Machine-learning estimates, not calculations

| Crystal | Theory | Remark | Result |
|---|---|---|---|
| P63/mmc V2AlC(0001) on Fm-3m NdSe(100) | surrogate r2SCAN+rVV10 | - | work of interfacial separation 2.4 J m⁻² |
| Ba2SnO4(001) grown on PbS(110) | surrogate r2SCAN+rVV10 | - | work of interfacial separation 0.5 J m⁻² |
| Ni3Si(110) grown on Ta3Al2C(110) | surrogate r2SCAN+rVV10 | - | work of interfacial separation 5.3 J m⁻² |
| YB2(11-20) grown on body-centered cubic W(100) | surrogate r2SCAN+rVV10 | - | work of interfacial separation 4.5 J m⁻² |
| Cmcm YGe(010) on Fm-3m Mg2Si(110) | surrogate r2SCAN+rVV10 | this method failed a lab check: work of separation | work of interfacial separation 1.7 J m⁻² |
| TiGa3(112) grown on Ru(0001) | surrogate r2SCAN+rVV10 | - | work of interfacial separation 4 J m⁻² |
| Bi2Ru2O7(100) grown on NbTe2(10-1) | surrogate r2SCAN+rVV10 | - | work of interfacial separation 0.6 J m⁻² |
| Ag2GeS3(110) grown on MnTe(10-10) | surrogate r2SCAN+rVV10 | - | work of interfacial separation 0.6 J m⁻² |
| Au(001)/BaO-terminated cubic perovskite-structured BaTiO3(001) | surrogate r2SCAN+rVV10 | this method failed a lab check: a work of adhesion's change between two substrates | work of separation (WoS) 0.8 J m⁻² |
| RuAl(110) grown on MgB4(100) | surrogate r2SCAN+rVV10 | this method failed a lab check: work of separation | work of interfacial separation 2.8 J m⁻² |
| PdTe(10-10) grown on Ta3B2(111) | surrogate r2SCAN+rVV10 | - | work of interfacial separation 2.7 J m⁻² |
| Ag2F(10-10) grown on CuAu3(110) | surrogate r2SCAN+rVV10 | - | work of interfacial separation 1.8 J m⁻² |
| SnNb2O6(100) grown on PtF4(100) | surrogate r2SCAN+rVV10 | - | work of interfacial separation 1.5 J m⁻² |
| NbB(010) grown on Ti2InN(0001) | surrogate r2SCAN+rVV10 | - | work of interfacial separation 4.5 J m⁻² |
| Ru(0001) grown on ZrW2(110) | surrogate r2SCAN+rVV10 | - | work of interfacial separation 5.3 J m⁻² |
| LaRu2(110) grown on YMg(110) | surrogate r2SCAN+rVV10 | - | work of interfacial separation 2.9 J m⁻² |